ML estimates for known or invented materials:

Calculations on a MgWO$_4$(010)/LuVO$_4$(110) junction with ML-r²SCAN+rVV10 (remark: this method failed a lab check) yield a work of separation (WoS) of 0.98 J m⁻².